Q: What does ML-r2SCAN+rVV10 give for a-Ge43As20Se26S11 (remark: a learned potential made the glass)?
A: The Young's modulus is 35.4 GPa.

Task: estimate the ML-r2SCAN+rVV10 result for amorphous Si45Hf29La26 oxide (remark: a learned potential made the glass).
Answer: Young's modulus 86 GPa

Task: estimate the ML-r2SCAN+rVV10 result for amorphous As68Bi32 oxide (remark: a learned potential made the glass).
Answer: Young's modulus 45.3 GPa

Q: What does ML-r2SCAN+rVV10 give for amorphous 71TiO2-29Lu2O3 (mol%) (remark: a learned potential made the glass)?
A: The Young's modulus is 122 GPa.

Task: estimate the ML-r2SCAN+rVV10 result for amorphous 61ZnO-23WO3-16GeO2 (mol%) (remark: a learned potential made the glass).
Answer: Young's modulus 65 GPa

Q: What does ML-r2SCAN+rVV10 give for a-Ba0.57Al0.43O1.109N0.071 (remark: a learned potential made the glass)?
A: The Young's modulus is 58 GPa.

Q: What does ML-r2SCAN+rVV10 give for amorphous Hf72Fe12Nb11Al5 oxide (remark: a learned potential made the glass)?
A: The Young's modulus is 136 GPa.

Task: estimate the ML-r2SCAN+rVV10 result for a-Si0.74Al0.26O0.935N0.623 (remark: a learned potential made the glass).
Answer: Young's modulus 154 GPa

Task: estimate the ML-r2SCAN+rVV10 result for amorphous 42MgO-40ZrO2-18SrO (mol%) (remark: a learned potential made the glass).
Answer: Young's modulus 110 GPa

Q: What does ML-r2SCAN+rVV10 give for amorphous 59ZrO2-41WO3 (mol%) (remark: a learned potential made the glass)?
A: The Young's modulus is 77 GPa.

Q: What does ML-r2SCAN+rVV10 give for amorphous 52.7Ta2O5-47.3GeO2 (mol%) (remark: a learned potential made the glass)?
A: The Young's modulus is 82 GPa.

Task: estimate the ML-r2SCAN+rVV10 result for amorphous 31.5MgO-31.5SiO2-28.3SrO-8.7Al2O3 (mol%) (remark: a learned potential made the glass).
Answer: Young's modulus 82 GPa

Task: estimate the ML-r2SCAN+rVV10 result for amorphous 96.9SrO-3.1Na2O (mol%) (remark: a learned potential made the glass).
Answer: Young's modulus 49.0 GPa

Task: estimate the ML-r2SCAN+rVV10 result for a-Al70N30 (density 2.865 g/cm³) (remark: a learned potential made the glass).
Answer: Young's modulus 213 GPa

Task: estimate the ML-r2SCAN+rVV10 result for amorphous Sb14As76Sn10 (remark: a learned potential made the glass).
Answer: Young's modulus 35.0 GPa

Q: What does ML-r2SCAN+rVV10 give for amorphous 79SiO2-16ZrO2-5GeO2 (mol%) (remark: a learned potential made the glass)?
A: The Young's modulus is 65 GPa.